Approximate values: calculated results with some random noise added.

With approximate hybrid DFT (HSE06), the binding energy (neutral defects, positive if bound) for a vacancy–Al defect pair (VO–AlTi) in antiferrodistortive strontium titanate (remark: sensitive to the host's soft mode; the perfect host can distort, which the reference lacks) is about 2.75 eV.
[approximate DFT (r2SCAN)] The ΔE_seg (deepest site) for technetium in tungsten at 400 K is -0.8 eV.
Property: binding energy (neutral defects, positive if bound); system: P on Ge's site next to interstitial H in α-quartz GeO2 (P3121) (remark: the host may rearrange around P_Ge–H_i(0)); approximate hybrid DFT (HSE06) value: about 1.83 eV.
If approximate DFT (r2SCAN) is used for Tl_Ge or Tl_Si at the Ge/Si(001) interface (sheet concentration of 1.69×10¹⁴ atoms/cm²), the resulting E_seg (from bulk Si) is about -0.5 eV.
As for LaPb3(100) (Pm-3m)/IrF3(10-11) (R-3c) (remark: this method failed a lab check: work of separation), the work of interfacial separation with approximate r²SCAN+rVV10 comes out at about 2.60 J m⁻².
For the Ga_Si defect at film site 5 of Si/a-Ti0.50Si0.50 interface sample 1 (coordination environment: 5 Ti, 3 Si), we find the approximate HSE06 + spin-orbit coupling bulk-to-site segregation energy to be about -1.1 eV.
When interstitial C (C_i) diffusion in diamond-cubic germanium (Fd-3m, no. 227, neutral charge state, unpaired electrons: 2) is treated with approximate DFT (r2SCAN), the migration energy (Em) for three-dimensional transport is 0.25 eV.
For the binding energy (neutral defects, positive if bound) for a Fe–Al defect pair (FeGa–AlGa) in β-gallium oxide, the approximate hybrid DFT (HSE06) value is about -0.3 eV.
Note on interstitial Cr (Cr_i) diffusion in orthorhombic yttrium fluoride (Pnma, no. 62, 3+ charge state, unpaired electrons: 3) (remark: The lowest form's or the saddle's largest moves, in the smaller cell and then in HSE06, add up to over 0.8 Å, so HSE06's value is less sure): migration barrier Em in the [0 1 0] direction with approximate DFT (r2SCAN) is about 2.5 eV.
Checked the approximate DFT (r2SCAN) (+1/0) level relative to the valence band maximum for a Si–Hf defect pair (SiAl–HfAl) in wurtzite aluminum nitride (P63mc, no. 186) and got 4.37 eV.
The approximate hybrid DFT (HSE06) migration energy (Em) for three-dimensional transport for interstitial W (W_i) diffusion in zinc blende gallium arsenide (F-43m, no. 216, neutral charge state) (remark: At the highest saddle the closed shell isn't the lowest electronic state; If the spin changes on the way, to 2 unpaired electrons, the barrier in r2SCAN in the smaller cell could be as low as 1.54 eV) is about 1.98 eV.
Modelling In on Hf's site next to S on O's site in monoclinic HfO2 (P21/c) (remark: a level of In_Hf–S_O may be missing) with approximate hybrid DFT (HSE06), one finds that the metastable donor ionization energy (+1/0) is about 2.72 eV.
In the case of a vacancy–N defect pair (VP–NP) in zinc blende indium phosphide (F-43m, no. 216), the binding energy (neutral defects, positive if bound) from approximate hybrid DFT (HSE06) is 0.15 eV.
